Surrogate-model predictions

4H-SiC, P_Si-Zn_Si complex
functional: estimated HSE06
fixed-charge binding energy (q = -1): 0.99 eV

α-Al2O3 (R-3c), complex of F on the O sublattice and S at a site normally held by O at nearest-neighbour separation
functional: estimated HSE06
remark: shallow levels aren't counted
depth of the +3/+2 level below the CBM: 6.84 eV

β-Si3N4, S_int in the +2 charge state
functional: ML-HSE06
activation energy for migration: 0.67 eV

polar orthorhombic HfO2, substitutional Mo on the Hf sublattice next to a missing O atom
functional: estimated HSE06
binding energy (positive if they attract) (Mo_Hf(-4) + v_O(-2) → Mo_Hf–v_O(-6)): 0.98 eV

monoclinic ZrO2, S on O's site next to Sc on Zr's site
functional: estimated HSE06
binding energy (positive if they attract) (between neutral defects): 1.45 eV

hafnon, HfSiO4, complex of Se at an O site and Sn in place of one Si atom
functional: surrogate HSE06
remark: shallow levels aren't counted
transition level for +2/+1 relative to the VBM: 1.66 eV

zinc-blende ZnS, Al_Zn-Cr_i pair
functional: ML-predicted HSE06
binding energy associated with Al_Zn(+1) + Cr_i(+2) → Al_Zn–Cr_i(+3): -0.94 eV

wurtzite ZnO, complex of the Zn_i defect and substitutional As on the O site at nearest-neighbour separation
functional: ML-estimated HSE06
binding energy (positive if they attract) (between neutral defects): 2.71 eV

Si2N2O, interstitial Mn atom with charge +1, orthorhombic
functional: surrogate HSE06
migration barrier: 0.33 eV

zinc-blende GaP, vacancy on the phosphorus site beside beryllium in place of one gallium atom
functional: ML-estimated HSE06
fixed-charge binding energy for Be_Ga(-1) + v_P(0) → Be_Ga–v_P(-1): 0.47 eV

zinc-blende ZnTe, nearest-neighbour pair of a single Ca atom replacing Zn and one N atom in place of a host Te atom
functional: ML-estimated HSE06
binding energy of the complex formed via Ca_Zn(0) + N_Te(-1) → Ca_Zn–N_Te(-1): 0.57 eV

rock-salt MgO, F_O-Y_Mg complex
functional: estimated HSE06
remark: shallow levels aren't counted
transition level below conduction band (+1/0): 0.59 eV

rutile GeO2 (P42/mnm), first-neighbour pair formed by C at a site normally held by O and Al on the Ge sublattice
functional: estimated HSE06
remark: shallow levels aren't counted
ε(-1/-2) referenced to the valence band edge: 2.98 eV

α-quartz SiO2, N in place of one O atom paired with Te at an O site
functional: ML-predicted HSE06
remark: shallow levels aren't counted
+1/0 level, VBM-referenced: 3.2 eV

monoclinic Ga2O3, Zn on Ga's site next to interstitial O
functional: ML-estimated HSE06
remark: shallow levels aren't counted
-1/-3 level, VBM-referenced: 3.7 eV

germanium, Zn_Ge-V_Ge complex
functional: ML-estimated HSE06
remark: shallow levels aren't counted
ε(-2/-3) above the valence band maximum: 0.64 eV